Machine-learning estimates, not calculations

compound, symmetry, system, functional, "pair binding energy ((Si_Hf–Na_i)^{×} formed from Si_Hf′ + Na_i^{•}, energy released on pairing) [eV]"
monoclinic HfO2, P21/c, Si-for-Hf substitution adjacent to an interstitial Na atom, ML-predicted HSE06, 1.07